ML estimates for materials that may not exist

Q: What does ML-r2SCAN give for TiZr<sub>4</sub>O (P2/m, no. 10)?
A: The average interband ε₂ between 800 and 2500 nm is 40.

Q: What does ML-r2SCAN give for CdAg<sub>2</sub>SiTe<sub>2</sub>S<sub>2</sub> (C2, no. 5)?
A: The effective LO phonon energy ħω_LO is 23 meV.

Task: estimate the ML-r²SCAN+rVV10 result for Fm-3m PbF2(111) on Pn-3m Cu2O(111).
Answer: interfacial dipole shift -0.9 eV

Q: What does ML-r2SCAN give for Sn<sub>2</sub>GaNi<sub>4</sub>Ba (R-3m, no. 166)?
A: The v<sub>t</sub> is 2.0 km s⁻¹.

Task: estimate the ML-r2SCAN result for Al5Zn4Ga (P4/mmm).
Answer: interband contribution to ε<sub>2</sub> at 1.5 eV 24

Task: estimate the ML-r2SCAN result for RhCu<sub>2</sub>N (P4/mmm, no. 123).
Answer: absorptance averaged over the solar spectrum in the opaque limit 43 %

Q: What does ML-r2SCAN give for Zr2TiZnBi (P4/mmm)?
A: The elastic constant C<sub>44</sub> is 52 GPa.

Task: estimate the ML-r2SCAN result for Sc<sub>4</sub>SnO<sub>7</sub> (100) (C2/c, no. 15).
Answer: estimated E<sub>g</sub>(surface) 2.5 eV